Neither calculated nor measured, every value below is a machine-learned model's estimate of what the named method would find. Some random noise has been added.

For Ag(001) on MoB₂(101̄4) (rhombohedral MoB₂ type) with oxygen at 4.3 atoms per nm² between them (remark: this method has passed no lab check, and failed one on pairs that react), the surrogate r2SCAN+rVV10 relaxed work of separation is 1.46 J/m2.
If surrogate DFT (r2SCAN) is used for the interface between Au(001) and HfSiO₄(100) (zircon type) containing oxygen impurities at 2.6e14 cm⁻² (remark: not checked against measurements), the resulting relaxed work of adhesion is about 0.7 J/m2.
Evaluating the binding energy (positive if they attract) (between neutral defects) for chlorine at an interstitial site adjacent to a boron-on-lanthanum substitution in A-lanthanum sesquioxide with surrogate hybrid DFT (HSE06) gives about 1.45 eV.
We report the surrogate DFT (r2SCAN) interfacial segregation energy for a single titanium interstitial at the interface between BaGe₆ and Si(110) (remark: an idealized interface) as about -0.62 eV.
We report the surrogate DFT (r2SCAN) segregation energy per dopant atom for germanium on the Si sublattice located at the Si(110)/Ca boundary (remark: an idealized interface) as 0.13 eV.
Result for a pair made of the Li interstitial and a substitutional B impurity at the Ga site in CuAu-I ordered InGaAs₂ (No. 115, ordered mixed crystal), surrogate hybrid DFT (HSE06) level, E_bind for neutral pair from neutral constituents (isolated defects minus complex): 0.3 eV.
